Surrogate-model predictions

Q: What does ML-estimated r²SCAN+rVV10 give for tetragonal Y₂BiO₂(001) deposited on orthorhombic La₂TiO₅(100) (remark: this method failed a lab check: work of separation)?
A: The work per unit area to separate the interface into two free surfaces is 1.85 J m⁻².

Task: estimate the ML-estimated r²SCAN+rVV10 result for Cmcm BaPd(010) on P2/c InNbO4(010) (remark: this method failed a lab check: work of separation).
Answer: work per unit area to separate the interface into two free surfaces 1.4 J m⁻²

Q: What does ML-estimated r²SCAN+rVV10 give for rhombohedral AgScO₂(0001) deposited on monoclinic Ag₂SiS₃(101̄)?
A: The work per unit area to separate the interface into two free surfaces is 0.94 J m⁻².

Task: estimate the ML-estimated r²SCAN+rVV10 result for orthorhombic hafnium disilicide (001) deposited on fcc copper(111).
Answer: work per unit area to separate the interface into two free surfaces 3 J m⁻²

Q: What does ML-estimated r²SCAN+rVV10 give for cubic LuRh₂(111) deposited on cubic lanthanum dihydride (111)?
A: The work per unit area to separate the interface into two free surfaces is 2.95 J m⁻².

Q: What does ML-estimated r²SCAN+rVV10 give for Fm-3m Pt(100) on I41/a SrMoO4(001) (remark: this method failed a lab check: work of separation)?
A: The work per unit area to separate the interface into two free surfaces is 0.9 J m⁻².

Q: What does ML-estimated r²SCAN+rVV10 give for P6/mmm SrAg5(11-21) on Pmc21 AlGaN2(100) [wurtzite (11-20)] (remark: this method failed a lab check: work of separation)?
A: The work per unit area to separate the interface into two free surfaces is 1.42 J m⁻².

Task: estimate the ML-estimated r²SCAN+rVV10 result for Pm-3m TmMg(110) on Fm-3m YH2(111).
Answer: work per unit area to separate the interface into two free surfaces 1.57 J m⁻²

Task: estimate the ML-estimated r²SCAN+rVV10 result for hexagonal zinc(101̄0) deposited on face-centered cubic palladium(111).
Answer: work per unit area to separate the interface into two free surfaces 4.12 J m⁻²

Q: What does ML-estimated r²SCAN+rVV10 give for Pm-3m CoAl(110) on P-3m1 CaMg2Sb2(0001) (remark: this method failed a lab check: work of separation)?
A: The work per unit area to separate the interface into two free surfaces is 1.6 J m⁻².

Q: What does ML-estimated r²SCAN+rVV10 give for NaCl-type thorium monophosphide (100) deposited on cubic barium stannate (100) (remark: this method failed a lab check: work of separation)?
A: The work per unit area to separate the interface into two free surfaces is 2.44 J m⁻².

Task: estimate the ML-estimated r²SCAN+rVV10 result for rhombohedral KPrO₂(101̄4) deposited on rhombohedral RbSmO₂(101̄4).
Answer: work per unit area to separate the interface into two free surfaces 1.31 J m⁻²

Task: estimate the ML-estimated r²SCAN+rVV10 result for body-centered cubic tantalum(100) deposited on orthorhombic ZrGeTe₄(010) (remark: this method failed a lab check: work of separation).
Answer: work per unit area to separate the interface into two free surfaces 2.53 J m⁻²

Task: estimate the ML-estimated r²SCAN+rVV10 result for Cmcm TaB(111) on C2/m TaAs2(20-1).
Answer: work per unit area to separate the interface into two free surfaces 2.89 J m⁻²

Task: estimate the ML-estimated r²SCAN+rVV10 result for cubic HfW₂(111) deposited on CsCl-type TbMg(100).
Answer: work per unit area to separate the interface into two free surfaces 3.71 J m⁻²

Q: What does ML-estimated r²SCAN+rVV10 give for tetragonal tantalum dioxide (101) deposited on hexagonal magnesium telluride (101̄0) (remark: this method failed a lab check: work of separation)?
A: The work per unit area to separate the interface into two free surfaces is 0.64 J m⁻².

Q: What does ML-estimated r²SCAN+rVV10 give for hexagonal ruthenium(0001) deposited on orthorhombic V₃B₄(001)?
A: The work per unit area to separate the interface into two free surfaces is 5.27 J m⁻².

Q: What does ML-estimated r²SCAN+rVV10 give for a film of copper(111) on ditantalum silicide (112) (remark: this method has passed no lab check, and failed one on pairs that react)?
A: The reversible work per unit area to separate the interface into two free surfaces is 3.53 J m⁻².

Q: What does ML-estimated r²SCAN+rVV10 give for hexagonal vanadium diboride (101̄2) deposited on 3C-Ag(100)?
A: The work per unit area to separate the interface into two free surfaces is 2.76 J m⁻².

Task: estimate the ML-estimated r²SCAN+rVV10 result for orthorhombic Zr₂Se(010) deposited on hexagonal dysprosium(0001).
Answer: work per unit area to separate the interface into two free surfaces 2.51 J m⁻²

Q: What does ML-estimated r²SCAN+rVV10 give for cubic scandium monosulfide (100) deposited on silica(100) [I4̄2d] (remark: this method failed a lab check: work of separation)?
A: The work per unit area to separate the interface into two free surfaces is 1.94 J m⁻².

Q: What does ML-estimated r²SCAN+rVV10 give for mullite-type Bi₂Al₄O₉(010) deposited on orthorhombic perovskite yttrium scandate (100)?
A: The work per unit area to separate the interface into two free surfaces is 0.75 J m⁻².

Task: estimate the ML-estimated r²SCAN+rVV10 result for a film of scandium(0001) on rhenium diboride (112̄0) (remark: this method has passed no lab check, and failed one on pairs that react).
Answer: reversible work per unit area to separate the interface into two free surfaces 4.7 J m⁻²

Task: estimate the ML-estimated r²SCAN+rVV10 result for rhombohedral thorium(IV) nitride (011̄5) deposited on cubic germanium(111).
Answer: work per unit area to separate the interface into two free surfaces 1.79 J m⁻²

Q: What does ML-estimated r²SCAN+rVV10 give for layered lithium niobite (0001) deposited on orthorhombic dicalcium silicide (100)?
A: The work per unit area to separate the interface into two free surfaces is 1.45 J m⁻².

Q: What does ML-estimated r²SCAN+rVV10 give for cubic nickel monoaluminide (110) deposited on α-Ti₂Se(100)?
A: The work per unit area to separate the interface into two free surfaces is 2.57 J m⁻².

Task: estimate the ML-estimated r²SCAN+rVV10 result for cubic lithium sulfide (110) deposited on tetragonal Bi₂OS₂(001).
Answer: work per unit area to separate the interface into two free surfaces 0.6 J m⁻²

Q: What does ML-estimated r²SCAN+rVV10 give for cubic YIr₂(110) deposited on cubic Cu₃Au(110)?
A: The work per unit area to separate the interface into two free surfaces is 4.16 J m⁻².

Task: estimate the ML-estimated r²SCAN+rVV10 result for orthorhombic chromium monoboride (010) deposited on hexagonal cadmium sulfide (101̄0) (remark: this method failed a lab check: work of separation).
Answer: work per unit area to separate the interface into two free surfaces 1.68 J m⁻²

Task: estimate the ML-estimated r²SCAN+rVV10 result for tetragonal rubidium azide (101) deposited on hexagonal aluminum nitride (101̄0).
Answer: work per unit area to separate the interface into two free surfaces 0.93 J m⁻²

Q: What does ML-estimated r²SCAN+rVV10 give for P63/mmc Pt2Si3(10-10) on Fm-3m Ag(100)?
A: The work per unit area to separate the interface into two free surfaces is 1.96 J m⁻².

Q: What does ML-estimated r²SCAN+rVV10 give for C11b TaNi₂(001) deposited on hexagonal tungsten disulfide (0001) (remark: this method failed a lab check: work of separation)?
A: The work per unit area to separate the interface into two free surfaces is 1.4 J m⁻².